Estimates for ideal, clean interfaces

Within surrogate r²SCAN+rVV10, rhombohedral Sb₂Te₂Se(0001) on top of cubic InP(111)A is found to have a separation work of 0.3 J/m^2. Sb(0001) on top of NaCl(110) (rock salt type) was studied in surrogate r²SCAN+rVV10 (remark: this method failed a lab check: a work of adhesion's change between two substrates), where its ideal work of separation (W_sep) equals 0.3 J/m^2.